ML-r2SCAN predicts that tetragonal Gd6Cu2Ge7B7 (space group P4/mmm) has a log moment slope with log volume of 0.0.
ML-r2SCAN+U gives monoclinic Sc2MoSeO8 (space group Cc) a log moment slope with log volume of 0.2.